ML estimates for possibly hypothetical materials.

At the ML-r2SCAN, quasi-harmonic to first order level, ScTaMn3Au (space group P213) shows a mean linear thermal expansion at 300 K by r2SCAN of 11.6 10⁻⁶/K.
According to ML-r²SCAN, copper in gold at 550 K has a free energy of segregation to grain boundaries of -0.15 eV.